Values estimated by a neural network for known or invented materials:

ML-r2SCAN+rVV10 run on melt-quenched amorphous tungsten hafnium oxide (W0.52Hf0.48O2.52) (remark: a learned potential made the glass) finished: formation energy = -2.83 eV/atom
ML-r2SCAN+rVV10 run on melt-quenched amorphous Si25.8Ca13.1Y2O41.3N17.7 (remark: a learned potential made the glass) finished: formation energy = -2.59 eV/atom
ML-r2SCAN meta-GGA run on a-Fe-B-W (17 at.% B and 12 at.% W, balance Fe) (remark: a learned potential made the glass) finished: formation energy = 0.13 eV/atom
ML-r2SCAN+rVV10 run on amorphous Zr61Ta35Si4 oxide (remark: a learned potential made the glass) finished: formation energy = -3.40 eV/atom
ML-r2SCAN+rVV10 run on melt-quenched amorphous bismuth aluminum silicon oxide (Bi0.59Al0.34Si0.07O1.535) (remark: a learned potential made the glass) finished: formation energy = -2.08 eV/atom
ML-r2SCAN+rVV10 run on melt-quenched amorphous As-S-In (32 at.% S and 15 at.% In, balance As) (remark: a learned potential made the glass) finished: formation energy = -0.15 eV/atom
ML-r2SCAN+rVV10 run on melt-quenched amorphous Al-H-N (31 at.% H and 13 at.% N, balance Al, 2.216 g/cm3) (remark: a learned potential made the glass) finished: formation energy = -0.28 eV/atom
ML-r2SCAN+rVV10 run on amorphous Hf46Mg35In19 oxide (remark: a learned potential made the glass) finished: formation energy = -3.13 eV/atom
ML-r2SCAN+rVV10 run on a-Zn24.5K20.9Ta5.6O49 (remark: a learned potential made the glass) finished: formation energy = -1.97 eV/atom
ML-r2SCAN+rVV10 run on amorphous W79Zn21 oxide (remark: a learned potential made the glass) finished: formation energy = -2.19 eV/atom
ML-r2SCAN meta-GGA run on a-Y-Mg-Zr-Al (33 at.% Mg, 20 at.% Zr and 13 at.% Al, balance Y) (remark: a learned potential made the glass) finished: formation energy = 0.01 eV/atom
ML-r2SCAN+rVV10 run on melt-quenched amorphous silicon magnesium zirconium gallium oxide (Si0.53Mg0.18Zr0.17Ga0.12O1.76) (remark: a learned potential made the glass) finished: formation energy = -2.97 eV/atom